tetragonal OsCu3Ga6Ta2Ca2 [No. 139] was studied in ML-r2SCAN, where its Re(ε) at 633 nm equals 3.1. Y3Ga2Rh [P4/mmm] was studied in ML-r2SCAN, where its Re(ε) at 633 nm equals -2.8.